Estimates, from a fitted model

# ML-estimated coefficient of thermal conductivity [W/(cm K)]; ML-estimated bulk modulus [GPa]; ML-estimated enthalpy of formation ΔH_f [eV/atom]; ML-estimated highest optical mode frequency [cm⁻¹]
Ca₂LaBiO₆, 0.0209, 120, -2.71, 630
Na₂Ba₉Be₂Ga₃Sb₁₁, 0.0095, 35.7, -0.86, 390
Dy(GaS2)3, 0.0120, 54, -1.29, 400
Cd0.93Be0.07Te, 0.0228, 43.1, -0.49, 310
Ba₀.₉₉Sr₀.₀₁O₂, 0.0186, 79, -2.22, 860
Li0.75Ag0.2Ga0.25In0.75Te2, 0.0122, 28.5, -0.60, 330
MgZrSb2O8, 0.119, 183, -2.43, 830
Cu₃VS₃.₇Se₀.₃, 0.0344, 49.2, -0.63, 460
Al₄PtO₈, 0.094, 235, -2.79, 840
Sc₁.₉₄Cr₀.₀₆O₃ (Ia-3), 0.117, 189, -3.90, 700
CaGeGa₂Se₆, 0.0082, 38.9, -0.93, 310
LaBa₄P₁₂, 0.0117, 41.6, -0.95, 460
LaSbTe₃, 0.0084, 40.9, -0.94, 160
Zn₀.₀₃Cu₀.₉₇SeO₃, 0.0232, 50.0, -0.90, 830
KAg₉O₅, 0.0108, 63, -0.28, 540
CsLaSi₂O₆, 0.0159, 53, -3.25, 1100
Ca₁.₀₀₈Cu₀.₀₀₉₈Mg₀.₉₇₄₂Fe₀.₀₀₅Co₀.₀₀₃S₂O₆, 0.0290, 55, -2.25, 1100
TaFeS₄, 0.061, 49.0, -0.87, 400
SrH₅C₃SO₆, 0.0160, 28.3, -1.22, 2800
CsPb₂F₅, 0.0061, 25.3, -2.47, 380
MgSiN₂Yb₀.₀₀₆Al₀.₀₁₄O₀.₀₃, 0.189, 184, -1.42, 990
Eu₄Ge₃S₆O₆, 0.0259, 72, -2.12, 630
Nb₀.₉₈Hf₀.₀₂As, 0.100, 177, -0.73, 280
Rb₀.₉₈K₀.₀₂CdCl₃, 0.0085, 25.0, -1.79, 250